{"formula": "CCu₃", "sg": "Pnma", "case": "(031) facet", "xc": "ML-DFT (r2SCAN)", "vacuum work function [eV]": 4.71}
{"formula": "Mn₃NZn", "sg": "Pm3̄m", "case": "(110) facet", "xc": "ML-DFT (r2SCAN)", "vacuum work function [eV]": 3.76}